Calculated results with some random noise added

approximate HSE06 predicts that the (La_Hf + In_Hf) complex in monoclinic HfO2 (P21/c, no. 14) (remark: the host may rearrange around In_Hf–La_Hf(+2); the host may rearrange around In_Hf–La_Hf(+1); a lower state of In_Hf–La_Hf(+1) may be missing) has a (2+/+) CTL below the CBM of 5.55 eV.